These calculated values have been blurred a little, so none is exact

approximate HSE06 predicts that the nearest-neighbour pair of Al on the B sublattice and substitutional C on the N site in h-BN has a binding energy of the neutral pair of -0.39 eV.